Calculated results with some random noise added

Migration of the palladium interstitial in α-quartz germanium dioxide (No. 152) (2+ charge state) was studied in approximate HSE06, where its migration barrier (along [0 0 1]) equals 0.55 eV.